Rough figures, taken from calculations and perturbed at random

approximate DFT-HSE06 predicts that interstitial N next to interstitial N in monoclinic HfO2 (P21/c) (remark: N_i–N_i(+6) may not be converged) has a trap level Et − Ev (+4/+6) of -0.1 eV.